Surrogate-model predictions for known or invented materials:

Task: estimate the ML-r2SCAN+rVV10 with HSE06 band edges result for a Pd(100) contact to monolayer TiS<sub>3</sub> (remark: this method failed a lab check).
Answer: electron barrier height 0.30 eV